Estimates for ideal, clean interfaces

Formula & Functional & Remark & Ideal work of separation [J m⁻²] \\
\hline
trigonal germanium dioxide (10-10)/cubic potassium hexafluorosilicate (111) stack & ML-r²SCAN+rVV10 & - & 0.5 \\
cubic ytterbium(111)/face-centered cubic aluminum(100) stack & ML-r²SCAN+rVV10 & - & 2 \\
Fd-3m CoCr2O4(100) on F-43m InP(100) & ML-r²SCAN+rVV10 & - & 2.3 \\
hexagonal Nb5N6(0001)/MgCu2-type YNi2(111) stack & ML-r²SCAN+rVV10 & - & 4.5 \\
face-centered cubic gold(111)/stannite-type Cu2CdSnTe4(101) stack & ML-r²SCAN+rVV10 & this method failed a lab check: work of separation & 1.2 \\
orthorhombic chrome carbide (001)/orthorhombic scandium monogermanide (010) stack & ML-r²SCAN+rVV10 & - & 3.2 \\
rosiaite-type lead metaantimonate (11-20)/tetragonal magnesium fluoride (101) stack & ML-r²SCAN+rVV10 & - & 0.8 \\
P63/mmc AuSn(10-10) on I-42d AgGaSe2(110) & ML-r²SCAN+rVV10 & this method failed a lab check: work of separation & 0.9 \\